Surrogate-model predictions

crystal & symmetry & case & method & remark & result \\
\hline
monoclinic ZrO2 & P21/c & C on O's site next to W on Zr's site & ML-HSE06 hybrid DFT & - & E$_b$ (> 0 is attractive) for (C$_{O}$-W$_{Zr}$)$^{4+}$ formed from C$_{O}^{3+}$ + W$_{Zr}^{1+}$ 0.51 eV \\
zinc-blende SiGe & F-43m, #216 & Be interstitial next to a Ga substitutional on Ge, chemically ordered alloy & surrogate HSE06 hybrid DFT & - & E$_b$ (> 0 is attractive) for neutral defects 0.74 eV \\
orthorhombic yttrium fluoride & - & diffusion of interstitial Ge, neutral charge state & ML-estimated r2SCAN meta-GGA & - & migration barrier 0.76 eV \\
zinc selenide & - & diffusion of interstitial Pd, 2+ charge state & ML-predicted r2SCAN meta-GGA & - & migration barrier 0.58 eV \\
4H-SiC & P63mc & Co on C's site next to Si on C's site & estimated HSE06 hybrid DFT & - & E$_b$ (> 0 is attractive) for (Co$_{C}$-Si$_{C}$)$^{1+}$ formed from Co$_{C}^{1+}$ + Si$_{C}^{0}$ 0.61 eV \\
zircon-type hafnium silicate & - & diffusion of interstitial Mn, 4+ charge state & ML-predicted r2SCAN meta-GGA & - & migration barrier 1.07 eV \\
fluorite calcium fluoride & - & Cu interstitial next to an Y substitutional on Ca & estimated HSE06 hybrid DFT & shallow levels aren't counted & (2+/0) transition level above the valence band 7.1 eV \\
bixbyite indium oxide & - & C substitutional on O next to a Be substitutional on In & surrogate HSE06 hybrid DFT & shallow levels aren't counted & (5+/3+) transition level above the valence band 1.94 eV \\
ferroelectric orthorhombic hafnium oxide & - & H interstitial next to a Zr substitutional on Hf & ML-estimated HSE06 hybrid DFT & - & E$_b$ (> 0 is attractive) for neutral defects 0.1 eV \\
magnesium oxide & - & Sn substitutional on Mg next to a Se substitutional on O & ML-estimated HSE06 hybrid DFT & shallow levels aren't counted & (4+/2+) transition level above the valence band 0.04 eV \\
2H-tungsten disulfide & - & Zr substitutional on W next to a Na substitutional on W & estimated HSE06 hybrid DFT & shallow levels aren't counted & (2-/3-) triple acceptor level above the valence band 1.09 eV \\
silicon & - & Fe interstitial next to Cl at a substitutional site & estimated HSE06 hybrid DFT & - & E$_b$ (> 0 is attractive) for neutral defects 1.17 eV \\
sapphire (alumina) & - & Zn substitutional on Al next to an I substitutional on O & surrogate HSE06 hybrid DFT & - & E$_b$ (> 0 is attractive) for E$_F$ = E$_v$ + E$_g$/2 1.03 eV \\
C & Fd-3m & Bi migration by the vacancy mechanism, diamond-cubic, on C's site, paired with a vacancy of C, charge +1 & ML-estimated r2SCAN meta-GGA & - & migration barrier 11.42 eV \\
wurtzite AlN & P63mc & P on N's site next to Si on N's site & ML-predicted HSE06 hybrid DFT & shallow levels aren't counted & (0/1-) acceptor level above the valence band 2.87 eV \\
beta-silicon nitride & - & In substitutional on Si next to an As substitutional on Si & estimated HSE06 hybrid DFT & shallow levels aren't counted & (2-/4-) transition level above the valence band 5.68 eV \\
cubic yttrium oxide & - & Mn substitutional on Y next to a F substitutional on O & ML-predicted HSE06 hybrid DFT & - & E$_b$ (> 0 is attractive) for (F$_{O}$-Mn$_{Y}$)$^{1-}$ formed from F$_{O}^{0}$ + Mn$_{Y}^{1-}$ 0.76 eV \\
rutile SnO2 & P42/mnm & Ca on Sn's site next to Te on O's site & surrogate HSE06 hybrid DFT & - & E$_b$ (> 0 is attractive) for (Ca$_{Sn}$-Te$_{O}$)$^{4+}$ formed from Ca$_{Sn}^{0}$ + Te$_{O}^{4+}$ 4.63 eV \\
zinc telluride & - & diffusion of interstitial S, 2- charge state & surrogate r2SCAN meta-GGA & - & migration barrier 1.25 eV \\
gallium nitride & - & Co interstitial next to a P substitutional on N & ML-HSE06 hybrid DFT & - & E$_b$ (> 0 is attractive) for neutral defects 0.2 eV \\
sphalerite (zinc sulfide) & - & Y substitutional on Zn next to a Cl substitutional on S & ML-HSE06 hybrid DFT & shallow levels aren't counted & (2+/0) transition level above the valence band 2.61 eV \\
monoclinic IGZO & P2/m, #10 & P substitutional on Zn next to a Ca substitutional on Ga, chemically ordered alloy & ML-estimated HSE06 hybrid DFT & - & E$_b$ (> 0 is attractive) for p-type limit, E$_F$ = E$_v$ 0.57 eV \\
hexagonal La2O3 & P-3m1 & Te on O's site next to interstitial Mn & surrogate HSE06 hybrid DFT & - & E$_b$ (> 0 is attractive) for (Te$_{O}$-Mn$_{i}$)$^{6+}$ formed from Te$_{O}^{2+}$ + Mn$_{i}^{4+}$ -0.58 eV \\
CuAu-I ordered InGaAs$_2$ & - & H interstitial next to a F interstitial, chemically ordered alloy & ML-HSE06 hybrid DFT & - & E$_b$ (> 0 is attractive) for neutral defects 1.34 eV \\